To the reader: each result here is what a machine-learned model estimates the named functional would give, not a calculation or measurement. Some random noise has been added.

The table lists the estimated HSE06 defect-pair binding energy for a defect pair in GaSb with a single In atom replacing Ga next to one P atom in place of a host Sb atom (remark: all defects neutral) as 0.37 eV.
At the estimated HSE06 level, the pairing energy (isolated neutral defects minus neutral pair, positive if bound) for the nearest-neighbour pair of a single Na atom replacing Ga and the Mo-on-In substitution in In0.5Ga0.5As, with In and Ga in alternate (001) planes (the real alloy is mostly random) is 0.95 eV.
Note that the estimated HSE06 defect-defect binding energy for a single Re atom replacing Zn directly beside the Si_O substitutional defect in InGaZnO4 (P2/m) (remark: all defects neutral) is 2.4 eV.
According to estimated HSE06, the defect-defect binding energy for SiC (P63mc) with Ag at a site normally held by Si sitting right next to O at a site normally held by C (remark: all defects neutral) equals 4.24 eV.
The estimated HSE06 data give the complex binding energy (sum of the two neutral formation energies minus that of the neutral pair) for one Ni atom in place of a host Sn atom and Y substituting for Sn in adjacent positions in the SnO2 (P42/mnm) lattice as 0.1 eV.
If you need the defect-defect binding energy for zircon, ZrSiO4 containing the N interstitial and Co on the Si sublattice as nearest neighbours (remark: all defects neutral), estimated HSE06 gives 3.0 eV.
For a system consisting of the Ag_i defect and one Ta atom in place of a host Y atom in adjacent positions in the Y2O3 lattice, the estimated HSE06 binding energy (drop in energy from two distant neutral defects to one neutral pair) is 0.0 eV.
The estimated HSE06 result for the pair binding strength (energy by which the neutral pair lies below its separate neutral constituents) of Hf at an interstitial site next to substitutional C on the Si site in orthorhombic Si2N2O is 3.1 eV.
The estimated HSE06 prediction for the binding energy (cost of moving the two defects far apart, all species neutral) of Te on the O sublattice and interstitial Pd side by side in quartz-type GeO2 is 0.8 eV.
Property: pairwise binding energy; system: a complex of the Sc_i defect and the Ti interstitial at nearest-neighbour separation in zinc-blende ZnS (remark: all defects neutral); estimated HSE06 value: 1.7 eV.
Next is the nearest-neighbour pair of one B atom in an interstitial position and one Au atom in an interstitial position in quartz-type GeO2, where estimated HSE06 puts the neutral complex binding energy at 1.84 eV.
Result for an extra Cr atom on the monolayer with one Cu atom adsorbed on the sheet as its nearest neighbour in monolayer MoTe2, estimated HSE06 level, binding energy (drop in energy from two distant neutral defects to one neutral pair): 0.9 eV.
With exchange and correlation described by estimated HSE06, the binding energy (cost of moving the two defects far apart, all species neutral) for a complex of Sb occupying one B site and Sc occupying one B site at nearest-neighbour separation in cubic BN is 0.74 eV.
Checked the estimated HSE06 binding energy (cost of moving the two defects far apart, all species neutral) for N at an interstitial site directly beside a single Si atom replacing O in GeO2 (P42/mnm) and got about 6.20 eV.
Modelling bulk hexagonal BN containing an interstitial Sc atom and Mn on the B sublattice as nearest neighbours with estimated HSE06, one finds that the binding energy (neutral pair relative to its separate neutral parts, positive if bound) is 3.88 eV.
We report the estimated HSE06 binding energy (drop in energy from two distant neutral defects to one neutral pair) for Ga2O3 (C2/m) with the Bi_O substitutional defect sitting right next to a single O vacancy as 1.70 eV.
